Surrogate-model predictions

surrogate r2SCAN+rVV10 predicts that orthorhombic KAuO<sub>2</sub>(010) deposited on trigonal Ba<sub>3</sub>MgNb<sub>2</sub>O<sub>9</sub>(10-12) has an interfacial work of separation of 0.4 J m⁻².